Output of a DFT surrogate for materials that may not exist (not first-principles results):

Calculations on the HfSiS–1L HfSe2 interface with ML-r2SCAN+rVV10 with HSE06 band edges (remark: this method failed a lab check) yield an electron barrier of 0.25 eV.